Estimates from a network trained on simulations for known or invented materials (not calculations).

P6/mmm YCu5(10-10) on P63mc MoN(10-10) was studied in ML-r2SCAN+rVV10, where its ΔΦ (YCu$_{5}$ relative to MoN) equals -0.70 eV.

Within ML-r2SCAN+rVV10, a film of Pt (100) (Fm$\bar{3}$m) on Hf$_{5}$Te$_{4}$ (110) (I4/m) is found to have a ΔΦ (Pt relative to Hf$_{5}$Te$_{4}$) of 2.30 eV.

a film of MoC (10$\bar{1}$0) (P$\bar{6}$m2) on PdSb (10$\bar{1}$0) (P6$_{3}$/mmc) was studied in ML-r2SCAN+rVV10, where its ΔΦ (MoC relative to PdSb) equals 0.72 eV.

Within ML-r2SCAN+rVV10, a film of VN (100) (Fm$\bar{3}$m) on Mo$_{2}$C (010) (Pbcn) is found to have a ΔΦ (VN relative to Mo$_{2}$C) of -0.64 eV.

a film of LaH$_{2}$ (110) (Fm$\bar{3}$m) on Na (110) (Im$\bar{3}$m) was studied in ML-r2SCAN+rVV10, where its ΔΦ (LaH$_{2}$ relative to Na) equals -1.10 eV.

Within ML-r2SCAN+rVV10, Fm-3m TaN(100) on Fm-3m Pb(111) is found to have a ΔΦ (TaN relative to Pb) of -0.61 eV.

a film of TiAl$_{3}$ (001) (I4/mmm) on SrTl (110) (Pm$\bar{3}$m) was studied in ML-r2SCAN+rVV10, where its ΔΦ (TiAl$_{3}$ relative to SrTl) equals 1.13 eV.

Within ML-r2SCAN+rVV10, a film of WSi$_{2}$ (101) (I4/mmm) on Ti$_{2}$N (210) (P4$_{2}$/mnm) is found to have a ΔΦ (WSi$_{2}$ relative to Ti$_{2}$N) of 1.24 eV.

Within ML-r2SCAN+rVV10, a film of TaO$_{2}$ (100) (P4$_{2}$/mnm) on Ti$_{3}$B$_{4}$ (001) (Immm), coincidence cell 2 is found to have a ΔΦ (TaO$_{2}$ relative to Ti$_{3}$B$_{4}$) of 0.86 eV.

Within ML-r2SCAN+rVV10, a film of W (111) (Im$\bar{3}$m) on Cr$_{3}$Si (100) (Pm$\bar{3}$n) is found to have a ΔΦ (W relative to Cr$_{3}$Si) of 0.08 eV.

Within ML-r2SCAN+rVV10, a film of Fe$_{4}$N (110) (Pm$\bar{3}$m) on MnBi (10$\bar{1}$1) (P6$_{3}$/mmc), coincidence cell 3 is found to have a ΔΦ (Fe$_{4}$N relative to MnBi) of 0.37 eV.

Within ML-r2SCAN+rVV10, a film of La (111) (Fm$\bar{3}$m) on ZrSi$_{2}$ (021) (Cmcm), coincidence cell 4 is found to have a ΔΦ (La relative to ZrSi$_{2}$) of -1.59 eV.

Within ML-r2SCAN+rVV10, a film of WC (10$\bar{1}$0) (P$\bar{6}$m2) on MoN (10$\bar{1}$0) (P6$_{3}$mc) is found to have a ΔΦ (WC relative to MoN) of 1.13 eV.

Within ML-r2SCAN+rVV10, a film of HfC (100) (Fm$\bar{3}$m) on Ti$_{5}$Se$_{4}$ (110) (I4/m) is found to have a ΔΦ (HfC relative to Ti$_{5}$Se$_{4}$) of 0.62 eV.

Within ML-r2SCAN+rVV10, a film of TiSi$_{2}$ (021) (Cmcm) on TiC (100) (Fm$\bar{3}$m) is found to have a ΔΦ (TiSi$_{2}$ relative to TiC) of 0.31 eV.

Within ML-r2SCAN+rVV10, a film of Ta$_{2}$C (0001) (P$\bar{3}$m1) on Bi (01$\bar{1}$2) (R$\bar{3}$m) is found to have a ΔΦ (Ta$_{2}$C relative to Bi) of 0.95 eV.

a film of Nb$_{2}$Se$_{3}$ (10$\bar{1}$) (P2$_{1}$/m) on MoO$_{2}$ (100) (P4$_{2}$/mnm) was studied in ML-r2SCAN+rVV10, where its ΔΦ (Nb$_{2}$Se$_{3}$ relative to MoO$_{2}$) equals -1.50 eV.

Within ML-r2SCAN+rVV10, I41/amd Sn(101) on Pnnm Pd2B(110) is found to have a ΔΦ (Sn relative to Pd$_{2}$B) of -0.20 eV.

P63/mmc Os(10-10) on P21/m MoTe3(001) was studied in ML-r2SCAN+rVV10, where its ΔΦ (Os relative to MoTe$_{3}$) equals 0.37 eV.

Within ML-r2SCAN+rVV10, a film of Co (10$\bar{1}$0) (P6$_{3}$/mmc) on TbHg (111) (Pm$\bar{3}$m) is found to have a ΔΦ (Co relative to TbHg) of 1.43 eV.

a film of Mo$_{2}$C (010) (Pbcn) on ScS (100) (Fm$\bar{3}$m) was studied in ML-r2SCAN+rVV10, where its ΔΦ (Mo$_{2}$C relative to ScS) equals 1.62 eV.

Within ML-r2SCAN+rVV10, a film of ThGe (100) (Fm$\bar{3}$m) on YPt$_{2}$ (100) (Fd$\bar{3}$m), coincidence cell 2 is found to have a ΔΦ (ThGe relative to YPt$_{2}$) of -0.52 eV.

a film of TaSb$_{2}$ (20$\bar{1}$) (C2/m) on CrB$_{4}$ (101) (Pnnm) was studied in ML-r2SCAN+rVV10, where its ΔΦ (TaSb$_{2}$ relative to CrB$_{4}$) equals -0.47 eV.

a film of Mg (0001) (P6$_{3}$/mmc) on LaBi (100) (Fm$\bar{3}$m) was studied in ML-r2SCAN+rVV10, where its ΔΦ (Mg relative to LaBi) equals 0.03 eV.

a film of CoB (210) (Pnma) on Hf$_{2}$Te (100) (C2/m) was studied in ML-r2SCAN+rVV10, where its ΔΦ (CoB relative to Hf$_{2}$Te) equals 1.46 eV.

a film of Pt$_{2}$Te$_{3}$ (0001) (R$\bar{3}$m) on ZrGe$_{2}$ (001) (Cmcm) was studied in ML-r2SCAN+rVV10, where its ΔΦ (Pt$_{2}$Te$_{3}$ relative to ZrGe$_{2}$) equals 0.40 eV.

Within ML-r2SCAN+rVV10, a film of Sn (110) (I4$_{1}$/amd) on W (110) (Im$\bar{3}$m) is found to have a ΔΦ (Sn relative to W) of -0.45 eV.

Within ML-r2SCAN+rVV10, a film of NiGe (101) (Pnma) on AuSn (10$\bar{1}$1) (P6$_{3}$/mmc) is found to have a ΔΦ (NiGe relative to AuSn) of 0.22 eV.

a film of Y$_{2}$C (0001) (R$\bar{3}$m) on ZrAl$_{3}$ (001) (I4/mmm) was studied in ML-r2SCAN+rVV10, where its ΔΦ (Y$_{2}$C relative to ZrAl$_{3}$) equals -0.31 eV.

Within ML-r2SCAN+rVV10, a film of AlTi$_{4}$N$_{3}$ (0001) (P6$_{3}$/mmc) on Cu (111) (Fm$\bar{3}$m), coincidence cell 4 is found to have a ΔΦ (AlTi$_{4}$N$_{3}$ relative to Cu) of -0.03 eV.

Within ML-r2SCAN+rVV10, a film of Sn (101) (I4$_{1}$/amd) on CuSe$_{2}$ (101) (Pnnm) is found to have a ΔΦ (Sn relative to CuSe$_{2}$) of -1.02 eV.

Fm-3m PrH2(111) on Fm-3m Pd(111) was studied in ML-r2SCAN+rVV10, where its ΔΦ (PrH$_{2}$ relative to Pd) equals -2.56 eV.